Estimated by a model fitted to DFT

| formula | functional | remark | work of separation W_sep [J m⁻²] |
|---|---|---|---|
| BaNbO₃(100) [Pm-3m]/ZrSi(111) [Cmcm] junction | ML-estimated r²SCAN+rVV10 | - | 1.85 |
| Ibam V6Si5(010) on P4/mbm RbAlF4(001) | ML-estimated r²SCAN+rVV10 | this method failed a lab check: work of separation | 0.16 |
| WB(001) [I4₁/amd]/KNdTe₂(10-14) [R-3m] junction | ML-estimated r²SCAN+rVV10 | this method failed a lab check: work of separation | 1.03 |
| LaCu₂(0001) [P6/mmm]/Ba₂MgWO₆(111) [Fm-3m] junction | ML-estimated r²SCAN+rVV10 | this method failed a lab check: work of separation | 1.57 |
| Sn(110) [I4₁/amd]/FeAl₆(001) [Cmcm] junction | ML-estimated r²SCAN+rVV10 | - | 1.76 |
| Pm-3n V3Ge(110) on Cmmm Ta5B6(010) | ML-estimated r²SCAN+rVV10 | - | 5.81 |
| Pm-3m NdHg(100) on Fm-3m Ir2P(110) | ML-estimated r²SCAN+rVV10 | - | 3.78 |
| Pb(100) [Fm-3m]/Ba₃GeO(010) [Pnma] junction | ML-estimated r²SCAN+rVV10 | this method failed a lab check: work of separation | 0.71 |
| Ni(001) on NiSi(111) (MnP structure) | ML-estimated r²SCAN+rVV10 | this method has passed no lab check, and failed one on pairs that react | 4.38 |
| LaBi(100) [Fm-3m]/ErMg(100) [Pm-3m] junction | ML-estimated r²SCAN+rVV10 | - | 1.51 |
| YAg(100) [Pm-3m]/ZnSnAs₂(110) [I-42d] junction | ML-estimated r²SCAN+rVV10 | this method failed a lab check: work of separation | 2.64 |
| TiN(001) on V-ended V3Si(001) (A15 structure) | ML-estimated r²SCAN+rVV10 | this method has passed no lab check, and failed one on pairs that react | 2.79 |
| V(110) [Im-3m]/KO(010) [Cmce] junction | ML-estimated r²SCAN+rVV10 | this method failed a lab check: work of separation | 0.51 |
| LaMg₂(111) [Fd-3m]/HgPo(110) [Fm-3m] junction | ML-estimated r²SCAN+rVV10 | - | 2.42 |
| F-43m AlSb(100) on R-3m CuRhO2(01-12) | ML-estimated r²SCAN+rVV10 | - | 2.03 |
| HfTe₅(021) [Cmcm]/TlF(001) [Pbcm] junction | ML-estimated r²SCAN+rVV10 | this method failed a lab check: work of separation | 0.26 |
| GeO₂(100) [P4₂/mnm]/PbSe(100) [Fm-3m] junction | ML-estimated r²SCAN+rVV10 | - | 0.43 |
| R-3m LiPb(10-11) on R-3m GeSb2Te4(0001) | ML-estimated r²SCAN+rVV10 | this method failed a lab check: work of separation | 0.86 |
| MoSe₂(0001) [P6₃/mmc]/TmOI(001) [P4/nmm] junction | ML-estimated r²SCAN+rVV10 | - | 0.26 |
| LaTe(100) [Fm-3m]/Li₂CN₂(101) [I4/mmm] junction | ML-estimated r²SCAN+rVV10 | this method failed a lab check: work of separation | 0.6 |
| LaMg₃(110) [Fm-3m]/NbN(10-10) [P-6m2] junction | ML-estimated r²SCAN+rVV10 | - | 2.58 |
| Ni₃Si(100) [Pm-3m]/CuSe₂(010) [Pnnm] junction | ML-estimated r²SCAN+rVV10 | - | 2.57 |
| K₃AuO(110) [Pm-3m]/HfO₂(100) [P4₂/nmc] junction | ML-estimated r²SCAN+rVV10 | - | 1.4 |
| Cu(100) [Fm-3m]/RbErO₂(0001) [R-3m] junction | ML-estimated r²SCAN+rVV10 | this method failed a lab check: work of separation | 0.39 |
| P63/mmc CrSb(10-10) on I-4 Zr3Te(110) | ML-estimated r²SCAN+rVV10 | - | 3.01 |
| Ga₂Te₅(101) [I4/m]/K₂MgH₄(001) [I4/mmm] junction | ML-estimated r²SCAN+rVV10 | - | 0.32 |
| Os(0001)/IrSi(011) (MnP structure) interface | ML-estimated r²SCAN+rVV10 | this method has passed no lab check, and failed one on pairs that react | 4.08 |
| I-4 Ni3P(100) on Im-3m Li(110) | ML-estimated r²SCAN+rVV10 | - | 2.42 |
| ZrN(100) [Fm-3m]/Ni(100) [Fm-3m] junction | ML-estimated r²SCAN+rVV10 | - | 2.96 |
| ZrTe(10-10) [P-6m2]/Re(0001) [P6₃/mmc] junction | ML-estimated r²SCAN+rVV10 | - | 1.84 |
| R-3m Y2C(0001) on P63/mcm Ta5N6(0001) | ML-estimated r²SCAN+rVV10 | - | 1.95 |
| Pnma ZrGe(010) on C2/m Nb2Se(001) | ML-estimated r²SCAN+rVV10 | - | 1.74 |